Estimates, from a fitted model

# ML-estimated heat of formation [eV/atom]; ML-estimated Debye temperature [K]; ML-estimated linear expansion coefficient [10⁻⁶/K]; ML-estimated mean atomic volume [Å³ per atom]
Mn₂Ba = 0.10, 180, 17, 25.4
Au₄Cr₅TmNa₂O₁₉ = -1.59, 280, 13, 14.56
MnSCl₄ = -0.89, 180, 24, 25.8
Si₀.₉₉₅P₀.₀₀₅O₂ = -3.15, 580, 12, 13.01
BiScGe₂O₇ = -2.21, 400, 5.0, 13.31
IrBi3 = -0.13, 150, 11, 27.7
ErOBr = -3.28, 230, 17, 20.0
K₃OF (Pm3̄m, no. 221) = -1.95, 320, 27, 21.6
Zn₂Na₃SbS₅ = -0.99, 260, 20, 22.4
Ba₂CO₄ = -2.74, 250, 18, 16.66
TbS₀.₂Se₀.₈I (Pnma, no. 62) = -1.92, 160, 16, 33.4
TlCl₃ (thallic chloride) = -0.82, 120, 32, 28.7
Ba3N2 = -0.67, 160, 16, 27.6
W3C2 = -0.09, 490, 6.0, 11.42
Cu₀.₂₇₆Ni₀.₆₄₄Co₂.₀₇S₄ = -0.52, 380, 10, 14.91
Fe₆Ge₅ = -0.11, 390, 16, 13.06
Fe₁₂P₅ = -0.42, 460, 12, 11.28
YbGe₆ = -0.23, 280, 14, 20.1
MgNi3Br6Cl2 = -1.02, 170, 23, 24.1
CoIn = -0.03, 300, 14, 15.56
CrRb₂Se₄ = -0.89, 140, 29, 32.4
Tl₃Hf (P6₃/mmc, no. 194) = -0.05, 140, 18, 23.6
NdFe₀.₀₁Co₀.₉₉O₂.₉₈₅ = -2.58, 460, 10, 10.71
Os₂Zn₂S₃O₁₅ = -1.44, 360, 10, 12.12
Mo₀.₃₈Pt₁.₆₂ = -0.19, 290, 8, 14.99
CdK₂Br₄ = -1.66, 140, 32, 33.9
CaSO3 = -2.40, 410, 16, 13.44
AgSNO (P21/m) = -0.10, 180, 23, 16.35
Hg₅Fe₂ = 0.14, 140, 23, 18.96
Ir₃Mg = -0.22, 310, 9, 14.48
Si₂B = -0.03, 780, 7.1, 13.11
Mn₉Na₇HCl₂₆ = -1.70, 220, 25, 23.5